Surrogate-model predictions

formula  symmetry  system  theory  result
bulk 2H-WS2  -  interstitial vanadium diffusion, singly positive  estimated DFT (r2SCAN)  migration barrier 1.13 eV
ZrO2  -  Pt on interstitial sites carrying total charge +2, tetragonal  surrogate HSE06  rate-limiting migration barrier 2.37 eV
Al2O3  C2/m  Fe on interstitial sites with charge 0, θ-phase  ML-estimated r2SCAN  hopping barrier for long-range diffusion 0.2 eV
GaAs  F-43m  I migration by the vacancy mechanism, zinc-blende, on As's site, paired with a vacancy of As, charge -1  ML-predicted r2SCAN  activation energy for migration 2.98 eV
SiC  P63mc  Zn_Si bound to a nearest-neighbour Si vacancy in the +2 charge state, 4H  ML-predicted r2SCAN  migration barrier 4.13 eV
tetragonal SrTiO3  -  diffusing Nb interstitials [+5]  estimated r2SCAN  migration enthalpy 3.18 eV
bixbyite In2O3  -  -5 state of Li_In bound to a nearest-neighbour In vacancy  ML-estimated r2SCAN  hopping barrier for long-range diffusion 1.69 eV
zinc-blende ZnSe  -  Ge_Zn–V_Zn pair carrying total charge 0  estimated r2SCAN  hopping barrier for long-range diffusion 1.75 eV
HfZrO4  -  diffusing P interstitials with charge +3, ordered ferroelectric  ML-estimated r2SCAN  diffusion barrier 1.45 eV
Mo  -  vacancy-mediated H_Mo (V_Mo partner), bcc  estimated r2SCAN  kinetic barrier to long-range diffusion 0.94 eV
HfO2  Pca21  Re migration by the interstitial mechanism, polar orthorhombic, charge +3  ML-predicted HSE06  rate-limiting migration barrier 3.07 eV
Pt  Fm-3m  Au migration by the vacancy mechanism, fcc, on Pt's site, paired with a vacancy of Pt  ML-predicted r2SCAN  migration barrier 1.46 eV
TiC  -  C-site F with an adjacent C vacancy, rock-salt  estimated r2SCAN  long-range migration barrier 3.42 eV
Si  -  -1 state of mobile interstitial Cl, diamond-cubic  ML-estimated r2SCAN  rate-limiting migration barrier 1.17 eV
Ga2O3  C2/m  P_O-V_O pair, q = +3, β-phase  ML-estimated r2SCAN  activation energy for migration 2.21 eV
BAs  F-43m  interstitially diffusing H with charge -1, zinc-blende  ML-estimated r2SCAN  migration barrier 1 eV
zinc-blende AlAs  -  Be_i with charge +2  estimated HSE06  migration barrier 0.47 eV
bixbyite Sc2O3  -  La substituting Sc and migrating via a Sc vacancy in charge state -3  surrogate HSE06  hopping barrier for long-range diffusion 2.83 eV
TiO2  -  Se_int in the +2 charge state, anatase  ML-predicted HSE06  migration enthalpy 1.19 eV
zinc-blende GaSb  -  interstitial Be atoms in charge state 0  ML-predicted HSE06  migration enthalpy 0.72 eV
GaP  F-43m  substitutional Si on the Ga sublattice diffusing with a Ga vacancy [-2], zinc-blende  surrogate HSE06  migration barrier 2.73 eV
garnet Y3Al5O12  -  +1 state of N in interstitial configuration  estimated r2SCAN  diffusion barrier 1.29 eV
LaAlO3  R-3c  migration of interstitial tin, rhombohedral, charge +4  estimated HSE06  migration barrier 2.22 eV
SiGe  F-43m  Sn migration by the interstitial mechanism, ordered zinc-blende, charge -1  surrogate r2SCAN  activation energy for migration 1.04 eV
InGaAs2  P-4m2  Nb migration by the interstitial mechanism, ordered zinc-blende, charge +2  ML-predicted HSE06  migration barrier 1.23 eV
zinc-blende ZnTe  -  interstitial Fe carrying total charge +1  estimated r2SCAN  migration barrier 0.4 eV
Y2O3  Ia-3  Ar atom at an interstitial site in the 0 charge state, bixbyite  estimated HSE06  migration barrier 1.28 eV
diamond  -  interstitially diffusing Lu in the +3 charge state  ML-r2SCAN  diffusion barrier 2.98 eV
GeO2  P42/mnm  Ge-site Nb with an adjacent Ge vacancy [-3], rutile  estimated r2SCAN  diffusion barrier 3.31 eV
NiSi  -  Pt_Si with a neighbouring V_Si, orthorhombic  ML-r2SCAN  migration barrier 1.84 eV
rhombohedral YOF  -  La on interstitial sites, q = +3  surrogate r2SCAN  migration barrier 2.53 eV
Si3N4  -  diffusing Au interstitials [0], β-phase  ML-HSE06  hopping barrier for long-range diffusion 0.24 eV